Calculated results with some random noise added

| compound | space group | case | theory | remark | result |
|---|---|---|---|---|---|
| zircon-type O4SiZr | I4_1/amd, No. 141 | Ca diffusing interstitially, +2 charge state | approximate HSE06 | - | migration barrier along [0 0 1] 0.04 eV |
| sapphire (Al2O3) | - | complex formed by Ga substituting for Al and Si substituting for Al | approximate HSE06 | - | association energy for (Ga_Al-Si_Al)′ from Ga_Al× + Si_Al′ (energy cost of separating the pair) 0.27 eV |
| zinc-blende GaSb | F-43m | Be on Ga's site next to a vacancy of Sb | approximate HSE06 | v_Sb can rearrange into a lower defect | association energy for E_F at midgap (energy cost of separating the pair) 0.16 eV |
| rutile O2Sn | P4_2/mnm, No. 136 | Au diffusing interstitially, +1 charge state | approximate r²SCAN | - | migration barrier along [0 0 1] 0.33 eV |
| ZnS | F-43m | Cd migration by the vacancy mechanism, zinc-blende, on Zn's site, paired with a vacancy of Zn, charge -2 | approximate HSE06 | - | E_m (3D) 1.09 eV |
| monoclinic HfO2 | P2_1/c, No. 14 | complex formed by a Hf monovacancy and an interstitial Li atom | approximate HSE06 | the atom fills the vacancy | (-1/-3) defect level above the top of the valence band 2.19 eV |
| wurtzite GaN | P63mc | As on N's site next to Fe on Ga's site | approximate HSE06 | - | donor ionization energy (+1/0) 1.96 eV |
| beta-Ga2O3 | C2/m | Hf on Ga's site next to a vacancy of Ga | approximate HSE06 | Hf_Ga–v_Ga can rearrange into a lower defect; v_Ga can rearrange into a lower defect | association energy for neutral defects (energy cost of separating the pair) 3.5 eV |
| 4H-CSi | - | complex formed by Si on the C site and an interstitial H atom | approximate HSE06 | - | association energy for (Si_C-H_i)• from Si_C× + H_i• (energy cost of separating the pair) 0.82 eV |
| HfZrO4 | Pc | F on O's site next to a vacancy of O, an ordered alloy | approximate HSE06 | - | association energy for neutral defects (energy cost of separating the pair) 0.31 eV |
| c-In2O3 | - | complex formed by Ga substituting for In and an interstitial F atom | approximate HSE06 | Ga_In–F_i can rearrange into a lower defect; F_i can rearrange into a lower defect | association energy for (Ga_In-F_i)× from Ga_In× + F_i× (energy cost of separating the pair) 0.51 eV |
| w-AlN | - | complex formed by B substituting for Al and Ca substituting for Al | approximate HSE06 | - | association energy for (B_Al-Ca_Al)′ from B_Al× + Ca_Al′ (energy cost of separating the pair) 0.56 eV |
| beta-N4Si3 | - | complex formed by Hf substituting for Si and Si on the N site | approximate HSE06 | Hf_Si–Si_N(+3) may not be converged | (+3/+1) defect level above the top of the valence band 2.12 eV |
| monoclinic ZrO2 | P21/c | Ga on Zr's site next to N on O's site | approximate HSE06 | Ga_Zr–N_O(+6) may not be converged | (+6/+4) defect level above the top of the valence band 0.3 eV |
| GaInO4Zn | P2/m, No. 10 | complex formed by Zn on the Ga site and Zn on the Ga site, an ordered alloy | approximate HSE06 | - | (0/-1) defect level below the bottom of the conduction band 2.23 eV |
| zinc-blende CdTe | - | complex formed by As substituting for Te and a Cd monovacancy | approximate HSE06 | As_Te–v_Cd can rearrange into a lower defect | association energy for (As_Te-V_Cd)′′ from As_Te′ + V_Cd′ (energy cost of separating the pair) 0.35 eV |